Neural-network predictions for materials that may not exist

Rb4Na2Li6V3O21 [P-1], (03-1) surface by ML-DFT (r2SCAN) → adsorption energy of N by r2SCAN 1.29 eV
CuIn5CsAsS11 (10-1) [C2] by an ML model of the study of adsorption in HSE06+D4 (starting from r2SCAN's structures) → adsorption energy of H by HSE06+D4 -0.58 eV
AlGa3Mg3 (131) [C2/m] by ML-RPBE → adsorption energy of OH by RPBE -1.18 eV
NiLi (0001) [R-3m] by ML-DFT (r2SCAN) → adsorption energy of NH3 by r2SCAN -0.66 eV